Machine-learning estimates, not calculations

At the surrogate r2SCAN+rVV10 level, I-42d ZnSnP2(110) on P-4m2 InGaP2(112) [zincblende (110)] shows a separation work of 1.9 J m-2.
At the surrogate r2SCAN+rVV10 level, Pm-3m TiRu(110) on I222 Ag2BaSnS4(010) (remark: this method failed a lab check: work of separation) shows a separation work of 2.5 J m-2.
According to surrogate r2SCAN+rVV10, Fd-3m YNi2(111) on P63/mmc Tc(0001) has a separation work of 3.6 J m-2.
According to surrogate r2SCAN+rVV10, P63/mmc Re(0001) on Fm-3m NaCl(100) (remark: this method failed a lab check: work of separation) has a separation work of 0.4 J m-2.
According to surrogate r2SCAN+rVV10, bcc W(100) grown on Bi(0001) has a separation work of 2.4 J m-2.
At the surrogate r2SCAN+rVV10 level, Ag₂O₃(110) grown on WSe₂(0001) shows a separation work of 0.8 J m-2.
According to surrogate r2SCAN+rVV10, the Ni(111)/brookite-structured TiO₂(110) interface (remark: this method failed a lab check: a work of adhesion's change between two substrates) has an ideal work of separation (W_sep) of 1.1 J m-2.
According to surrogate r2SCAN+rVV10, the Ni(001)/Ta-terminated Ta₂N(0001) interface (remark: this method has passed no lab check, and failed one on pairs that react) has an ideal work of separation (W_sep) of 5.7 J m-2.
According to surrogate r2SCAN+rVV10, P4/mmm MnPt(101) on Pm-3m PrHg(111) has a separation work of 2.6 J m-2.
According to surrogate r2SCAN+rVV10, BaAgSb(0001) grown on rhombohedral Al₂O₃(0001) has a separation work of 1.3 J m-2.
According to surrogate r2SCAN+rVV10, FePt(101) grown on MgAu(110) has a separation work of 3 J m-2.
According to surrogate r2SCAN+rVV10, Ag(110) grown on HfIr₃(111) has a separation work of 2.7 J m-2.
According to surrogate r2SCAN+rVV10, the Ca(111)/Ni₂B(101) interface (remark: this method has passed no lab check, and failed one on pairs that react) has an ideal work of separation (W_sep) of 2.9 J m-2.
According to surrogate r2SCAN+rVV10, the Pd(001)/V-terminated SrVO₃(001) interface (remark: this method has passed no lab check, and failed one on pairs that react) has an ideal work of separation (W_sep) of 1.7 J m-2.
At the surrogate r2SCAN+rVV10 level, SiTe₂(0001) grown on LuPO₄(100) (remark: this method failed a lab check: work of separation) shows a separation work of 0.2 J m-2.
At the surrogate r2SCAN+rVV10 level, FeRh(111) grown on Ra(110) shows a separation work of 2.1 J m-2.